Estimated by a model fitted to DFT

Crystal & Space group & System & Method & Rate-limiting migration barrier [eV] \\
\hline
Nb & Im-3m & N(i), bcc & ML-estimated r2SCAN & 1.41 \\